ML estimates for possibly hypothetical materials (not simulated directly)

ML-r²SCAN with HSE06's shift predicts that amorphous B44Si37P19 oxide (remark: a learned potential made the glass; this method failed a lab check) has an estimated Tauc-plot optical bandgap of 7.86 eV.
ML-r²SCAN+rVV10 predicts that B14H16P2 (space group No. 14) has a bulk modulus K of 9.8 GPa.
ML-HSE06 hybrid DFT gives N on O's site in K6Si2O7 (space group P21/c) (remark: further charges may be stable) a (0/-) charge transition level above the VBM of 2.66 eV.
ML-HSE06 hybrid DFT predicts that the (110) surface plane of NdY4Sc2Au3O15 (space group No. 119) (from the bulk band edges) (remark: 4f levels left out) has an ionization energy of 6.43 eV.
ML-r2SCAN meta-GGA gives an isolated Si solute atom in body-centered tetragonal In an enthalpy of solution from the pure element of 1.24 eV.
ML-r²SCAN with HSE06 band edges gives Li on Cd's site in BeCdSi2P4 (space group I-4) (remark: further charges may be stable) a (0/-) charge transition level above the VBM of 0.07 eV.
ML-r2SCAN meta-GGA gives the (011) surface of C15H15NO2 (space group P-1) an ionization energy of 5.37 eV.
ML-r2SCAN meta-GGA gives W2Al3Ir (space group No. 5) an elastic shear modulus of 118 GPa.
ML-r2SCAN meta-GGA predicts that amorphous 83SnO2·14.6Ga2O3·2.3Al2O3 (remark: a learned potential made the glass) has a zero-frequency dielectric constant of 13.8.
ML-HSE06 hybrid DFT gives a chromium dopant on an yttrium site in YSbSe3 (space group No. 217) (remark: further charges may be stable) a (0/-) charge transition level above the VBM of 0.64 eV.
ML-r2SCAN meta-GGA predicts that Ca2Au2Sn3 (space group No. 12) has a heat of formation of -0.57 eV per atom.
ML-r²SCAN with HSE06's shift gives amorphous B63In33Mg4 oxynitride with 35% N (remark: a learned potential made the glass; this method failed a lab check) an estimated Tauc-plot optical bandgap of 3.51 eV.